Neural-network predictions for known or invented materials.

Calculations on AgSb2S4 (C2/c) with ML-r2SCAN yield a resistivity–mean free path product along the worst axis of 88 ×10⁻¹⁶ Ω m².